Values estimated by a neural network for real and hypothetical materials

## ReK2Rb3O6 (No. 12)
ML-HSE06 results
predicted Eg: 3.68 eV

## Sn3Li8Na4As (No. 221)
ML-r2SCAN results
B0: 28.1 GPa